the In-Sn compound In5Sn6 in C2/m, no. 12 was studied in ML-r2SCAN+rVV10, where its shear modulus equals 11.8 GPa.

the junction between LaAl0.25Lu0.75O3 and Ba0.5Sr0.5TiO3 grown on La0.5Y0.5Ga0.25Sc0.75O3(001) was studied in an ML model of a dielectric-dependent hybrid+SOC (remark: this method failed a lab check), where its hole barrier from the first layer into the second equals 0.17 eV.

non-crystalline titanium niobium tin oxide (Nb/(Ti+Nb+Sn) = 0.36, Sn/(Ti+Nb+Sn) = 0.23) was studied in ML-DFT-r2SCAN (remark: a learned potential made the glass), where its static dielectric constant equals 22.7.

AgTaO3/PbSn0.25Ti0.75O3 on LaScO3(001) was studied in an ML model of a dielectric-dependent hybrid+SOC (remark: this method failed a lab check), where its electron barrier from the first layer into the second equals -0.37 eV.

Within ML-DFT-r2SCAN, crystalline WAlC2/amorphous HfSiO4 (remark: a learned potential made the glass) is found to have a unrelaxed work of separation of 1.29 J/m².

Zr2Al3Ge (zirconium aluminum germanide) in P63/mmc, no. 194 was studied in ML-DFT-PBEsol, where its resistivity at 300 K equals 32.6 μΩ cm.

Within ML-DFT-r2SCAN, a-Ni-La (41 at.% La, balance Ni) (remark: a learned potential made the glass; the modulus is about 15% above a fully relaxed glass's) is found to have a Young's modulus of 43.4 GPa.

Within ML-DFT-r2SCAN, the Y-Sc-Zn compound Y2ScZn6 in P6/mmm, no. 191 is found to have a plasma frequency of 4.80 eV.

Bi4InSe7 (bismuth indium selenide) in P-4c2, no. 116 was studied in ML-r2SCAN+rVV10, where its estimated band gap equals 0.00 eV.

GaAs0.125P0.875/In0.25Al0.125Ga0.625P on AlAs(001) was studied in ML-HSE06+SOC (remark: this method failed a lab check), where its hole barrier from the first layer into the second equals 0.22 eV.

Au3AlSc6Zr5Sr9 in P2/m, no. 10 was studied in ML-DFT-r2SCAN, where its bulk modulus equals 32.2 GPa.

ordered Sn0.0625Si0.9375F4 in P-43m, no. 215 was studied in ML-rev-vdW-DF2, where its estimated band gap equals 5.84 eV.

non-crystalline tellurium phosphorus germanium aluminum oxide (P/(Te+P+Ge+Al) = 0.16, Ge/(Te+P+Ge+Al) = 0.11, Al/(Te+P+Ge+Al) = 0.05) was studied in ML-r2SCAN+rVV10 (remark: a learned potential made the glass), where its formation energy equals -1.45 eV/atom.

Sr2AlSn in P21/m was studied in ML-DFT-r2SCAN, where its energy of formation equals -0.54 eV per atom.

Within ML-DFT-r2SCAN, a dilute Ni solute in alpha-tantalum metal is found to have a heat of solution from its element of 0.19 eV.

The (0001) surface of NaAu31S16 (sodium gold sulfide) in R-3m, no. 166 was studied in ML-r2SCAN+rVV10, where its surface energy equals 0.55 J/m².

The (110) surface of Nb12Sn3As (niobium tin arsenide) in Pmmm, no. 47 was studied in ML-RPBE, where its adsorption energy of O by RPBE equals -2.28 eV.

Within ML-DFT-HSE06, Sr6Ca6Al14O33 in P-1 is found to have an electronic permittivity of 2.67.

Y2Sc2Te3Pb6O18 in P21, no. 4 was studied in ML-DFT-r2SCAN, where its energy of formation equals -2.03 eV per atom.

Within ML-r2SCAN+rVV10, the W-Zn-Sn compound WZn7Sn16 in I222, no. 23 is found to have a shear modulus of 22.3 GPa.

Within ML-DFT-r2SCAN, SrGeRuO5 in C2/c, no. 15 (T/K = 300) is found to have an isotopically pure lattice thermal conductivity of 5.8 W/(m K).

Within ML-DFT-r2SCAN, ZnNi2B2O6 in P21/c, no. 14 is found to have a bulk modulus of 163 GPa.

Within ML-DFT-r2SCAN, Zr3Tc/amorphous Al2O3 (remark: a learned potential made the glass) is found to have a unrelaxed work of separation of 3.37 J/m².

RbGaAs (rubidium gallium arsenide) in C2/m, no. 12 was studied in ML-r2SCAN+rVV10, where its hole mass equals 0.61 m_e.